Crystal  Space group  Case  Method  Remark  Result
monolayer PtTe2 on HfN(100)  -  -  ML-r2SCAN+rVV10  -  unrelaxed separation energy per unit area 1.59 J/m^2
Ca16Al15SbO16N16  Cm, no. 8  -  ML-r2SCANh  -  ΔEf -2.28 eV per atom
Li3Zn4NbO8  P-4  (110) surface  ML-DFT-r2SCAN  -  surface energy σ 0.94 J/m^2
CdZrP2  I-42d  interstitial P  ML-r2SCAN with HSE06 band edges  further charges may be stable  transition level ε(-/0) measured from the VBM 1.11 eV
Fm-3m PrH2(111) on I-42d CuGaS2(101)  -  -  ML-r2SCAN+rVV10  this method failed a lab check  ideal work of separation 1.39 J/m^2
orthorhombic perovskite NaMgF3(010)/vacancy-ordered double perovskite Cs2ZrCl6(100)  -  -  ML-r2SCAN+rVV10  this method failed a lab check  ideal work of separation 0.29 J/m^2
monolayer MoS2 with an a-Ti0.6Ga0.4O1.1N0.47 overlayer  -  -  ML-r2SCAN with hybrid band edges  a learned potential made the glass; this method failed a lab check  conduction band discontinuity (Ti0.6Ga0.4O1.1N0.47 minus MoS2) 0.69 eV
Zr2N  Cmcm, no. 63  -  ML-DFT-r2SCAN  without LO-TO splitting  highest Γ-point phonon frequency 529 cm⁻¹
interface of InAs with Al0.5625Ga0.4375As0.5Sb0.5 on a (001) GaAs substrate  -  -  ML-HSE06+SOC  this method failed a lab check  valence-band edge of InAs above that of Al0.5625Ga0.4375As0.5Sb0.5 -0.06 eV
monoclinic As2Te3(001)/cubic TiC(100)  -  -  ML-r2SCAN+rVV10  this method failed a lab check  ideal work of separation 0.75 J/m^2
WLa metallic glass (atomic ratio W:La = 68:32)  -  -  ML-DFT-r2SCAN  a learned potential made the glass; the modulus is about 15% above a fully relaxed glass's  elastic modulus 70 GPa
BaAsO2I  Cmcm, no. 63  -  ML-DFT-r2SCAN  -  static relative permittivity 9.9
Lu2SnSe5  Imm2, no. 44  temperature: 300  ML-DFT-r2SCAN  -  directionally averaged lattice thermal conductivity κl at 300 K for a monoisotopic composition (Peierls–Boltzmann equation, r2SCAN) 2.81 W/m-K
RbHS2O7  P21/c, no. 14  -  ML-DFT-HSE06  -  electronic part of the relative permittivity (εel) 2.16
interface of InAs0.1875P0.8125 with GaP on a (001) InP substrate  -  -  ML-HSE06+SOC  this method failed a lab check  valence-band edge of InAs0.1875P0.8125 above that of GaP -0.25 eV
Y6SiP2Se3  C2/m  (001) surface  ML-DFT (LDA)  -  work function 3.93 eV
Ba16TiSn7O32  C2/m, no. 12  oxygen interstitial migration, path: the easiest  ML-r2SCAN on a learned potential's paths  -  migration barrier 1.29 eV
Y4Co17B3  Cmmm  -  ML-DFT-r2SCAN  -  estimated bandgap 0.00 eV
HfTeS bilayer  -  -  ML-r2SCAN+rVV10  this method failed a lab check  W_sep 0.278 J/m^2
PtGe4Se5 (10-14)  R3m, no. 160  -  ML-r2SCAN+rVV10  -  surface energy σ 0.39 J/m^2
hexagonal Ta4AlC3(0001)/hexagonal AlN(0001)A, fit 2  -  -  ML-r2SCAN+rVV10  this method failed a lab check  ideal work of separation 4.31 J/m^2
ordered Zr1.5Ti4.5Al2Se3O  R3m, no. 160  -  ML-DFT-r2SCAN  without LO-TO splitting  highest Γ-point phonon frequency 491 cm⁻¹
a-GeSiAsH (atomic ratio Ge:Si:As:H = 38:23:7:32)  -  -  ML-r2SCAN+rVV10  a learned potential made the glass  mass density 4.26 g/cm^3
KMg9In7S20  Cmc21, no. 36  -  ML-DFT-r2SCAN  without LO-TO splitting  highest Γ-point phonon frequency 399 cm⁻¹